ML-r2SCAN meta-GGA gives Au₉Pt₅Pd₂₀O₆ [I4mm] an interband part of Im ε(ω) at a photon energy of 0.5 eV of 99.
ML-r2SCAN meta-GGA predicts that V3WMo [C2/m] has an interband part of Im ε(ω) at a photon energy of 0.5 eV of 93.
ML-r2SCAN meta-GGA gives AlRhZr₂ [P2₁/m] an interband part of Im ε(ω) at a photon energy of 0.5 eV of 65.
ML-r2SCAN meta-GGA gives GaPdV₆ [Pm3̄] an interband part of Im ε(ω) at a photon energy of 0.5 eV of 95.
ML-r2SCAN meta-GGA gives Cu₁₁NiY [Cmcm] an interband part of Im ε(ω) at a photon energy of 0.5 eV of 125.
ML-r2SCAN meta-GGA predicts that Mg4Sc2Sn5 [P2/m] has an interband part of Im ε(ω) at a photon energy of 0.5 eV of 105.
ML-r2SCAN meta-GGA gives InGa₂La₂ [P4/mbm] an interband part of Im ε(ω) at a photon energy of 0.5 eV of 44.0.
ML-r2SCAN meta-GGA predicts that Au₃Ni₁₂Zn₅Mn₂La₆ [Cmcm] has an interband part of Im ε(ω) at a photon energy of 0.5 eV of 84.
ML-r2SCAN meta-GGA gives Ir₈Ag₃Zn₁₅ [P4/nmm] an interband part of Im ε(ω) at a photon energy of 0.5 eV of 55.
ML-r2SCAN meta-GGA predicts that Sn₆Pt₅Li₄ [Fm3̄m] has an interband part of Im ε(ω) at a photon energy of 0.5 eV of 83.
ML-r2SCAN meta-GGA predicts that Pt₅CrV₄ [P4/mmm] has an interband part of Im ε(ω) at a photon energy of 0.5 eV of 59.
ML-r2SCAN meta-GGA predicts that CuYZrSc [P4mm] has an interband part of Im ε(ω) at a photon energy of 0.5 eV of 71.
ML-r2SCAN meta-GGA gives Zn₂Pt₄Pd [R3̄m] an interband part of Im ε(ω) at a photon energy of 0.5 eV of 83.
ML-r²SCAN+rVV10 gives PtY₈As₄S₃ [P6₃mc] an interband part of Im ε(ω) at a photon energy of 0.5 eV of 42.4.
ML-r2SCAN meta-GGA predicts that Ru₅Ti₆Sb [Immm] has an interband part of Im ε(ω) at a photon energy of 0.5 eV of 42.8.
ML-r2SCAN meta-GGA predicts that Ni₆LaSi₄ [P6̄m2] has an interband part of Im ε(ω) at a photon energy of 0.5 eV of 68.
ML-r2SCAN meta-GGA predicts that YTiSi [I4/mmm] has an interband part of Im ε(ω) at a photon energy of 0.5 eV of 24.9.
ML-r2SCAN meta-GGA predicts that Rh₃ScY₂ [P4/mmm] has an interband part of Im ε(ω) at a photon energy of 0.5 eV of 73.
ML-r2SCAN meta-GGA gives Mn2CdRuO6 [Fm-3m] an interband part of Im ε(ω) at a photon energy of 0.5 eV of 12.4.
ML-r2SCAN meta-GGA predicts that PtCo₃La₂Si₄ [P4̄m2] has an interband part of Im ε(ω) at a photon energy of 0.5 eV of 56.
ML-r2SCAN meta-GGA gives BiAg₈Se₆ [R3̄] an interband part of Im ε(ω) at a photon energy of 0.5 eV of 21.4.
ML-r2SCAN meta-GGA gives BiNi₂Y [P6₃/mmc] an interband part of Im ε(ω) at a photon energy of 0.5 eV of 54.
ML-r2SCAN meta-GGA gives Cu₃Si₁₂Sn₂Pd₆W₃ [R3̄m] an interband part of Im ε(ω) at a photon energy of 0.5 eV of 43.2.
ML-r²SCAN+rVV10 predicts that Ho₃LaTe₄ [R3̄m] has an interband part of Im ε(ω) at a photon energy of 0.5 eV of 12.8.
ML-r2SCAN meta-GGA gives LaSeS [P4/nmm] an interband part of Im ε(ω) at a photon energy of 0.5 eV of 1.63.
ML-r2SCAN meta-GGA gives Pd₃NiNb₄N₈ [Pmmm] an interband part of Im ε(ω) at a photon energy of 0.5 eV of 24.1.
ML-r2SCAN meta-GGA gives Rh₃Pd₄Cu₃Fe₄ [P4₁22] an interband part of Im ε(ω) at a photon energy of 0.5 eV of 63.
ML-r2SCAN meta-GGA predicts that LaNi2Sn [P63/mmc] has an interband part of Im ε(ω) at a photon energy of 0.5 eV of 41.2.
ML-r2SCAN meta-GGA gives FRhIr [Cmcm] an interband part of Im ε(ω) at a photon energy of 0.5 eV of 22.6.
ML-r2SCAN meta-GGA predicts that PtLa3 [I4/mmm] has an interband part of Im ε(ω) at a photon energy of 0.5 eV of 89.
ML-r2SCAN meta-GGA gives Ni₃Rh₃Y₂B₄ [P2/m] an interband part of Im ε(ω) at a photon energy of 0.5 eV of 59.
ML-r2SCAN meta-GGA gives B₂Ta₃Sn [P6₃/mmc] an interband part of Im ε(ω) at a photon energy of 0.5 eV of 40.9.